Surrogate-model predictions for real and hypothetical materials.

| formula | space group | case | functional | isotopically pure lattice thermal conductivity [W/(m K)] |
|---|---|---|---|---|
| PdAs2O6 | P-31m | for T = 300 K | ML-DFT-r2SCAN | 23.4 |
| La2HgS4 | C2/m | for T = 300 K | ML-r²SCAN+rVV10 | 1.93 |